# Surrogate-model predictions for known or invented materials (not calculations)

When amorphous La77N23 oxide is calculated with ML-r²SCAN (remark: a learned potential made the glass), the total dielectric constant (electronic + ionic) is 23.2.
When Cu3Si on amorphous HfO2 is calculated with ML-r²SCAN (remark: a learned potential made the glass; this method failed a lab check), the effective work function is 4.07 eV.